Machine-learning estimates, not calculations

cubic PdCu3(111)/hexagonal Ta5N6(0001) stack by ML-r2SCAN+rVV10 => work per unit area to separate the interface into two free surfaces 2.87 J/m2
tetragonal TaRu(101)/cubic CoAl(110) stack by ML-r2SCAN+rVV10 => work per unit area to separate the interface into two free surfaces 4.69 J/m2
trigonal TiTe2(0001)/body-centered cubic K(111) stack by ML-r2SCAN+rVV10 => work per unit area to separate the interface into two free surfaces 0.87 J/m2
R-3m PtCoO2(01-12) on P21/c HfO2(11-1) by ML-r2SCAN+rVV10 (remark: this method failed a lab check: work of separation) => work per unit area to separate the interface into two free surfaces 1.37 J/m2